ML estimates for materials that may not exist (not calculations).

Calculations on the P2₁/m Bi₂In₄S₉(001)/P2₁3 OsSi(100) interface with ML-r2SCAN+rVV10 with HSE06 band edges yield a valence offset (film less substrate) of -1.39 eV.
Calculations on the Fm-3m SnTe(100)/P2₁ Te₂O₅(10-1) interface, coincidence cell 3 with ML-r2SCAN+rVV10 with HSE06 band edges yield a valence offset (film less substrate) of 3.06 eV.
Calculations on Pm-3m Ca3SnO(100) on Pnma GeS(001) with ML-r2SCAN+rVV10 with HSE06 band edges yield a valence offset (film less substrate) of 1.52 eV.
With ML-r2SCAN+rVV10 with HSE06 band edges, we obtain for the F-43m AlP(100)/I4/m Ga₂Te₅(101) interface a valence offset (film less substrate) of -0.62 eV.
Calculations on the Fm-3m BaSe(100)/R-3m BaSiF₆(11-20) interface, coincidence cell 2 with ML-r2SCAN+rVV10 with HSE06 band edges yield a valence offset (film less substrate) of 5.45 eV.
Calculations on the R-3m NaInS₂(10-14)/P2/c ScTaO₄(110) interface with ML-r2SCAN+rVV10 with HSE06 band edges yield a valence offset (film less substrate) of 1.84 eV.
Calculations on the Pnma Sb₂S₃(100)/P6₃/m Ba₄Ta₂O₉(0001) interface with ML-r2SCAN+rVV10 with HSE06 band edges yield a valence offset (film less substrate) of -0.22 eV.
With ML-r2SCAN+rVV10 with HSE06 band edges, we obtain for the R-3m RbHoS₂(0001)/P6₃/mmc WSe₂(0001) interface (remark: 4f levels left out) a valence offset (film less substrate) of 0.86 eV.
With ML-r2SCAN+rVV10 with HSE06 band edges, we obtain for the F-43m BeTe(110)/Fm-3m LiI(100) interface a valence offset (film less substrate) of 1.31 eV.
Calculations on the Amm2 BaTiO₃(100)/P4/nmm BaHBr(001) interface, coincidence cell 2 with ML-r2SCAN+rVV10 with HSE06 band edges yield a valence offset (film less substrate) of -0.65 eV.
With ML-r2SCAN+rVV10 with HSE06 band edges, we obtain for the R-3c InF₃(01-12)/Fd-3m MgAl₂O₄(110) interface a valence offset (film less substrate) of -2.82 eV.
With ML-r2SCAN+rVV10 with HSE06 band edges, we obtain for the P2₁3 OsSi(110)/Fd-3m Ge(100) interface a valence offset (film less substrate) of -0.06 eV.
Calculations on P21/c ZrO2(110) on F-43m InP(111)A, fit 2 with ML-r2SCAN+rVV10 with HSE06 band edges yield a valence offset (film less substrate) of -2.93 eV.
With ML-r2SCAN+rVV10 with HSE06 band edges, we obtain for the P4/nmm BiOCl(001)/P6₃mc BeO(11-20) interface a valence offset (film less substrate) of 0.07 eV.
Calculations on the P6₃mc GaN(11-20)/I4₁/a SrWO₄(001) interface with ML-r2SCAN+rVV10 with HSE06 band edges yield a valence offset (film less substrate) of 2.09 eV.
Calculations on the C2/m BiSe₂(10-1)/P2₁3 FeSi(110) interface with ML-r2SCAN+rVV10 with HSE06 band edges yield a valence offset (film less substrate) of 0.12 eV.
With ML-r2SCAN+rVV10 with HSE06 band edges, we obtain for I4/mmm Sr4P2O(110) on Fd-3m Ge(110), fit 3 a valence offset (film less substrate) of -0.78 eV.
With ML-r2SCAN+rVV10 with HSE06 band edges, we obtain for F-43m ZnTe(110) on P-43m Cu3NbSe4(100) a valence offset (film less substrate) of 0.06 eV.
Calculations on the C2/c Nb₂O₅(100)/I4/mmm Na₂HgO₂(110) interface with ML-r2SCAN+rVV10 with HSE06 band edges yield a valence offset (film less substrate) of -0.46 eV.
With ML-r2SCAN+rVV10 with HSE06 band edges, we obtain for the Pm-3m CsPbCl₃(100)/F-43m ThNiSn(110) interface a valence offset (film less substrate) of -1.04 eV.
With ML-r2SCAN+rVV10 with HSE06 band edges, we obtain for the P6₃mc InN(11-20)/P-3m1 Nd₂O₃(0001) interface (remark: 4f levels left out) a valence offset (film less substrate) of 1.17 eV.
With ML-r2SCAN+rVV10 with HSE06 band edges, we obtain for the Fm-3m SrSe(100)/P2₁/c NdSe₂(100) interface (remark: 4f levels left out) a valence offset (film less substrate) of -0.55 eV.
With ML-r2SCAN+rVV10 with HSE06 band edges, we obtain for P63/mmc WSe2(0001) on P-421m AgYTe2(100) a valence offset (film less substrate) of 0.85 eV.
With ML-r2SCAN+rVV10 with HSE06 band edges, we obtain for Fm-3m CeO2(110) on R-3m KErTe2(10-14) (remark: 4f levels left out) a valence offset (film less substrate) of -2.92 eV.